Rough figures, taken from calculations and perturbed at random

approximate HSE06 predicts that an indium–sulfur defect pair (InHf–SO) in monoclinic HfO2 (remark: In_Hf–S_O(+7) may not be converged; the host may rearrange around In_Hf(+1); the host may rearrange around S_O(+6); S_O(+6) may not be converged; a level of In_Hf–S_O may be missing) has a pair binding energy (In(Hf)^+1 + S(O)^+6 ⇌ (In(Hf)–S(O))^+7, positive if bound) of 1.88 eV. approximate HSE06 predicts that a magnesium–vacancy defect pair (MgSi–VSi) in 4H-SiC (remark: Mg_Si–v_Si(0) can rearrange into a lower defect; Mg_Si–v_Si(-1) can rearrange into a lower defect; the host may rearrange around Mg_Si–v_Si(-1); Mg_Si–v_Si can rearrange into a lower defect) has a charge-state transition level (0/−1) referenced to the VBM of 2.09 eV.